Output of a DFT surrogate for materials that may not exist (not simulated directly).

[ML-HSE06 on a learned potential's paths] Ba4Mo3TiO12 in I4mm, barium diffusion via vacancies, ion charge: 2, path: the easiest: migration barrier = 3.73 eV
[ML-DFT-HSE06] Sr5Mo2N7 in P-1, C on N's site (remark: further charges may be stable): charge-state transition level (0/-) referenced to the VBM = 0.91 eV
[ML-DFT-r2SCAN] Y3HfZr2N6 in C2/m: formation enthalpy = -1.97 eV/atom
[ML-DFT-r2SCAN] LiAlSi2Te6As8 in Pna21: electronic dielectric permittivity εel (r2SCAN meta-GGA) = 8.6
[ML-DFT-r2SCAN] Eu3MnO8 in Immm, (012) surface: surface formation energy = 0.78 J/m²
[ML-DFT-PBEsol] Ti3Mn6VN3 in Imm2: modulus of elasticity in shear = 132 GPa
[ML-r2SCAN+rVV10] (NO)F·4HF in Cc: modulus of elasticity in shear = 7.2 GPa
[ML-DFT-r2SCAN] K2Sr7Te8 in P-3m1, (0001) surface plane: surface formation energy = 0.33 J/m²
[ML-r2SCAN+U] VFe2RhSO10 in P-1: electron effective mass = 8.2 m₀
[ML-DFT-r2SCAN] CaPtGaAl2 in I-4m2: bulk elastic modulus = 88 GPa
[ML-r2SCAN+rVV10] rubidium fluoride (100) on top of cubic carbon (100) (remark: this method failed a lab check): W_sep = 0.27 J/m²
[ML-DFT-HSE06] Zn24V15O60(SbO4) in Cm: predicted band gap Eg = 4.34 eV
[ML-DFT-r2SCAN] Pb15Cr16ReO48 in Cm: bulk elastic modulus = 119 GPa
[ML-DFT-HSE06] Ag2ZnSiTe4 in I-4, nitrogen-on-silicon substitution (remark: further charges may be stable): charge-state transition level (0/-) referenced to the VBM = 0.53 eV
[an ML model of the study of a defect (r2SCAN, against HSE06's band edges)] SnO2 in P42/mnm, cobalt-on-tin substitution (remark: further charges may be stable): mid-gap defect formation energy in the most favourable chemical-potential limit = 1.99 eV
[ML-r2SCAN+rVV10 with HSE06 band edges] LaAgTe2 in P-421m, fluorine-on-tellurium substitution, in the growth limit that most favours this defect (remark: further charges may be stable): formation energy with the Fermi level at midgap = 1.95 eV
[ML-r2SCAN+rVV10 with HSE06 band edges] Pnma LaYO3(100) on Fm-3m MgO(100): Ev(LaYO3) - Ev(MgO) = -0.12 eV
[ML-r2SCAN with HSE06 band edges] Mg2GaPN4 in Pmn21, aluminum-on-magnesium substitution, in the growth limit that most favours this defect (remark: further charges may be stable): formation energy with the Fermi level at midgap = 0.15 eV
[an ML model of a dielectric-dependent hybrid+SOC] β-Al1.25Ga0.75O3/β-Ga2O3 on β-AlGaO3(010) (remark: this method failed a lab check): Ev(β-Al1.25Ga0.75O3) - Ev(β-Ga2O3) = -0.07 eV
[ML-r2SCAN+rVV10] TiAt2H15Pt3S9 in P-1, temperature: 300: average lattice thermal conductivity κL at 300 K without isotope scattering (Boltzmann transport equation, r2SCAN) = 1.29 W/(m K)
[ML-RPBE] AuIn2 in Fm-3m, (111) surface: H adsorption energy (RPBE) = 0.39 eV
[ML-r2SCAN+rVV10 with HSE06 band edges] film of silica (100) [P41212] on CuBSe2 (101): Ev(SiO2) - Ev(CuBSe2) = -3.65 eV
[ML-DFT-r2SCAN] solid solution of tungsten in palladium at a temperature of 550 K: Gibbs free energy of grain boundary segregation = -0.16 eV
[ML-DFT-r2SCAN] beryllium/zinc oxide (10-10) interface: areal energy density of the interface = -2.79 J/m²